Machine-learning estimates, not calculations

At the estimated r2SCAN+rVV10 level, C2 Ni5Ge3(100) on Fm-3m AgBr(100) (remark: this method failed a lab check: work of separation) shows a work of interfacial separation of 1.33 J m⁻².
According to estimated r2SCAN+rVV10, Al(100) (Fm-3m) deposited on HfSe3(101) (P21/m) (remark: this method failed a lab check: work of separation) has a work of interfacial separation of 1.03 J m⁻².
At the estimated r2SCAN+rVV10 level, Sc5Ge3(10-10) (P63/mcm) deposited on BAs(110) (F-43m) (remark: this method failed a lab check: work of separation) shows a work of interfacial separation of 2.6 J m⁻².
According to estimated r2SCAN+rVV10, Nb(110) (Im-3m) deposited on UO3(100) (Pm-3m) (remark: this method failed a lab check: work of separation) has a work of interfacial separation of 2.91 J m⁻².
According to estimated r2SCAN+rVV10, an AgMg(110)/wolframite-type InTaO4(010) stack (remark: this method failed a lab check: a work of adhesion's change between two substrates) has a work of separation (WoS) of 1.77 J m⁻².
At the estimated r2SCAN+rVV10 level, SmRh(110) (Pm-3m) deposited on ZnO(10-10) (P63mc) (remark: this method failed a lab check: work of separation) shows a work of interfacial separation of 2.14 J m⁻².
According to estimated r2SCAN+rVV10, SrNbO3(100) (Pnma) deposited on Zr5Si3(10-10) (P63/mcm) has a work of interfacial separation of 2.37 J m⁻².
At the estimated r2SCAN+rVV10 level, YSi2(11-20) (P6/mmm) deposited on YGa2(10-11) (P6/mmm) shows a work of interfacial separation of 1.66 J m⁻².
According to estimated r2SCAN+rVV10, Fm-3m HoS(100) on Pm-3m LaZn(100) has a work of interfacial separation of 1.61 J m⁻².
At the estimated r2SCAN+rVV10 level, NbTe2(10-1) (C2/m) deposited on Sb2TeSe2(0001) (R3m) (remark: this method failed a lab check: work of separation) shows a work of interfacial separation of 0.23 J m⁻².
According to estimated r2SCAN+rVV10, NbTe4(110) (P4/mcc) deposited on CaF2(110) (Fm-3m) (remark: this method failed a lab check: work of separation) has a work of interfacial separation of 0.2 J m⁻².
According to estimated r2SCAN+rVV10, Cr2AlC(0001) (P63/mmc) deposited on BaAl2O4(0001) (P6322) (remark: this method failed a lab check: work of separation) has a work of interfacial separation of 1.91 J m⁻².